These notes report only estimates from a machine-learned model of what the named methods would give, not calculations or measurements. Some random noise has been added.

For a system consisting of substitutional S at the junction of Mo3Ge (A15) and Si(110) (remark: an idealized interface), the surrogate r2SCAN segregation energy per dopant atom is -2.54 eV.
For reference, the surrogate r2SCAN segregation energy per atom (most stable interface position minus a position inside the semiconductor) for Al on a host lattice site placed at the W (bcc)-on-Si(110) interface (remark: an idealized interface) is -0.9 eV.
Here the interface segregation energy (referenced to the dopant inside the semiconductor, negative if the best interface site attracts it) for Co at an interstitial site located at the Si(001)/Pt3Ga boundary (remark: an idealized interface) is given by surrogate r2SCAN as -1.60 eV.
Estimated interface segregation energy (referenced to the dopant inside the semiconductor, negative if the best interface site attracts it) for a single Ta interstitial at the Si(111) face beneath a layer of ScZn12 (remark: an idealized interface) (surrogate r2SCAN): -0.79 eV.
Surrogate r2SCAN predicts the segregation energy per atom (most stable interface position minus a position inside the semiconductor) for one F atom in an interstitial position at the interface of V3Ge on Si(001) (remark: an idealized interface) to be -1.4 eV.
Surrogate r2SCAN predicts the interfacial segregation energy for the Ti_i defect at the junction of PdSi and Si(110) (remark: an idealized interface) to be about -1.5 eV.
When the H_i defect sitting between the Pd2B (relaxed from COD 1511294) film and the Si(001) surface (remark: an idealized interface) is treated with surrogate r2SCAN, the segregation energy (negative when the best interface site is more stable than a site inside the semiconductor) is -0.79 eV.
Using surrogate r2SCAN, we find that the segregation energy per atom (most stable interface position minus a position inside the semiconductor) for N substituting for Si at the interface of amorphous SiO2 on Si(001) (remark: an idealized interface; a learned potential made the glass) is -1.72 eV.
The surrogate r2SCAN number for the interface segregation energy (lowest-energy interface site minus semiconductor bulk site) of the In-on-Si substitution in the interfacial region of YPt2 (relaxed from COD 2310882)/Si(110) (remark: an idealized interface) is -1.6 eV.
The dopant segregation energy obtained with surrogate r2SCAN for C at a site normally held by Si at the plane of contact between TaC and SiGe(110) (remark: an idealized interface) is -1.8 eV.
